Approximate values: calculated results with some random noise added.

Evaluating the hole injection barrier for P63/mmc Ti(10-10) on Pmn21 AgCu2PS4(010) (remark: this method failed a lab check: a barrier's change between two metals on one substrate) with approximate r2SCAN+rVV10 with HSE06 band edges gives about 0.44 eV.
For Zn0.6Ti0.4O1.4 on GaN (remark: a learned potential made the glass), the approximate r2SCAN with hybrid band edges barrier height for holes going from GaN to Zn0.6Ti0.4O1.4 is about 1.10 eV.
The value we adopt for the approximate r2SCAN+rVV10 with HSE06 band edges hole injection barrier of hexagonal Si3N4(10-10) contacted by cubic Co2MnSi(110) (remark: this method failed a lab check: a barrier's change between two metals on one substrate) is 2.2 eV.
As for Pbam Y4C5(110) on C2/c SrGeO3(10-1) (remark: this method failed a lab check: a barrier's change between two metals on one substrate), the hole injection barrier with approximate r2SCAN+rVV10 with HSE06 band edges comes out at about 4.52 eV.
In approximate r2SCAN with HSE06 band edges, the hole injection barrier associated with Ir/ZnSe(001) (remark: this method failed a lab check: a barrier's change between two contacts on one III–V crystal; this method failed a lab check: a barrier's change between two nitrides or other such compounds on Si or Ge) is 0.97 eV.
Within approximate r2SCAN with HSE06 band edges, the hole injection barrier for Ni2Si/Si(110), with interfacial B (remark: this method failed its lab check) comes to about 0.6 eV.
The hole injection barrier obtained with approximate r2SCAN with HSE06 band edges for VIr3 on 6H-SiC(0001) (remark: this method failed its lab check) is about 1.24 eV.
Based on approximate r2SCAN with hybrid band edges, the barrier height for holes going from GaN to P0.6Ho0.4O2.1 for P0.6Ho0.4O2.1 on GaN (remark: a learned potential made the glass; 4f levels left out) is estimated at 1.23 eV.
